Within ML-r²SCAN, a (0001)-oriented CaPd2Au3 surface (P6/mmm) is found to have a work function of 4.43 eV.